Learned estimates of DFT results for known or invented materials (not calculations):

Formula; Space group; Theory; K0 [GPa]
SrLa3Au4; P4/mmm; ML-DFT (r2SCAN); 65
Au9S2OF21; P1; ML-r²SCAN+U; 19
La5Y3P8; Fm-3m; ML-r²SCAN+rVV10; 79
NaGaCr2O8; C2/m; ML-DFT (r2SCAN); 42
NaMg2Ga2CuTe6; P21/m; ML-DFT (r2SCAN); 31
Sr2OSe; P4/nmm; ML-r²SCAN+rVV10; 55
Sr3P6Ir3Ru2Rh; C2/c; ML-DFT (r2SCAN); 128
Ca4La6Y6Zr4In5; P21/m; ML-DFT (r2SCAN); 43
K2SiSe3; P-1; ML-r²SCAN+rVV10; 18
ScNi4Pd; F-43m; ML-DFT (r2SCAN); 180
Ti20VInSn15; P3m1; ML-DFT (r2SCAN); 108
RaVSi2O7; I4/mmm; ML-DFT (r2SCAN); 99
Ca7Ge3N2; Cmmm; ML-DFT (r2SCAN); 56
Na2Sr2AlBiSe6; Cmc21; ML-r²SCAN+rVV10; 39
K6Li4Ba5Ca5H30; P1; ML-DFT (r2SCAN); 27
Pb4Zr2Ta2O13; P1; ML-DFT (r2SCAN); 120
In3As4P3Se3; P1; ML-r²SCAN+rVV10; 35
Ba8ZnCu2; P-31m; ML-DFT (r2SCAN); 11
Ca3MgTe4; Pm-3m; ML-r²SCAN+rVV10; 44
SrNiRh; P4/nmm; ML-r²SCAN+rVV10; 57
SnGePt2Se8; P2/m; ML-r²SCAN+rVV10; 42
La3MgIn3Rh2; P-62m; ML-DFT (r2SCAN); 72
Ca(SH)I; P63mc; ML-r²SCAN+rVV10; 20
CuCdSe2; P2/m; ML-r²SCAN+rVV10; 57